Estimated by a model fitted to DFT

Formula  Theory  Remark  Result
Cu3Sn(100) on a TlBr(110) substrate  ML-estimated r²SCAN+rVV10  this method failed a lab check: work of separation  work of separation (WoS) 0.58 J/m²
Tl(0001) on an Ag(100) substrate  ML-estimated r²SCAN+rVV10  -  work of separation (WoS) 1.5 J/m²
Pm-3m SrZrO3(100) on F-43m InAs(100)  ML-estimated r²SCAN+rVV10  -  work of separation (WoS) 1.21 J/m²
Pm-3m SrTl(100) on P-421m BaTe3(001)  ML-estimated r²SCAN+rVV10  this method failed a lab check: work of separation  work of separation (WoS) 2.2 J/m²
LaPd3(111) on a NdB6(111) substrate  ML-estimated r²SCAN+rVV10  -  work of separation (WoS) 2.72 J/m²
MnIr(110) on a PdGe(111) substrate  ML-estimated r²SCAN+rVV10  -  work of separation (WoS) 3.39 J/m²
Fe4N(110) on a TlBr(100) substrate  ML-estimated r²SCAN+rVV10  this method failed a lab check: work of separation  work of separation (WoS) 0.85 J/m²
R-3m Ti5Al2C3(0001) on Pmmn CuTe(001)  ML-estimated r²SCAN+rVV10  -  work of separation (WoS) 2.47 J/m²
LiTl(100) on a LaTe(100) substrate  ML-estimated r²SCAN+rVV10  -  work of separation (WoS) 0.9 J/m²
hexagonal Co(0001) on a RbHgF3(110) substrate  ML-estimated r²SCAN+rVV10  this method failed a lab check: work of separation  work of separation (WoS) 1.61 J/m²
Pnma MoGe2(100) on Fm-3m CaO(100)  ML-estimated r²SCAN+rVV10  this method failed a lab check: work of separation  work of separation (WoS) 0.86 J/m²
TiIr3(100) on a B6O(10-11) substrate  ML-estimated r²SCAN+rVV10  this method failed a lab check: work of separation  work of separation (WoS) 4.11 J/m²
I-4 Ni3P(100) on Pm-3m CoAl(100)  ML-estimated r²SCAN+rVV10  -  work of separation (WoS) 4.66 J/m²
Re(10-11) on an AlGaN2(010) [wurtzite (10-10)] substrate  ML-estimated r²SCAN+rVV10  this method failed a lab check: work of separation  work of separation (WoS) 3.54 J/m²
Pd3B(001) on a MnPd(001) substrate  ML-estimated r²SCAN+rVV10  -  work of separation (WoS) 3.37 J/m²
ScNi2(110) on a Ru(0001) substrate  ML-estimated r²SCAN+rVV10  -  work of separation (WoS) 4.56 J/m²
Sr(001) on V-ended V3Si(001) (A15 structure)  ML-estimated r²SCAN+rVV10  this method has passed no lab check, and failed one on pairs that react  interfacial cleavage energy 1.77 J/m²
CaMg2As2(0001) on an YOF(0001) substrate  ML-estimated r²SCAN+rVV10  -  work of separation (WoS) 0.47 J/m²
NiSi(011) on a TbN(100) substrate  ML-estimated r²SCAN+rVV10  this method failed a lab check: work of separation  work of separation (WoS) 2.25 J/m²
NbB2(10-11) on a CdF2(110) substrate  ML-estimated r²SCAN+rVV10  this method failed a lab check: work of separation  work of separation (WoS) 1.18 J/m²
hexagonal NbN(10-10) on an AlSb(111)B substrate  ML-estimated r²SCAN+rVV10  this method failed a lab check: work of separation  work of separation (WoS) 0.87 J/m²
MgB2(10-11) on a GaSb(110) substrate  ML-estimated r²SCAN+rVV10  this method failed a lab check: work of separation  work of separation (WoS) 1.19 J/m²
TiC(100) on a Cu3PSe4(010) substrate  ML-estimated r²SCAN+rVV10  this method failed a lab check: work of separation  work of separation (WoS) 1.02 J/m²
NbAu2(11-20) on a TiC(100) substrate  ML-estimated r²SCAN+rVV10  -  work of separation (WoS) 2.76 J/m²